* Ti<sub>2</sub>AlC(0001) (P6<sub>3</sub>/mmc) on a Ge(100) (Fd-3m) substrate: ML-r²SCAN+rVV10 (remark: this method failed a lab check) work per unit area to separate the interface into two free surfaces 3.48 J/m^2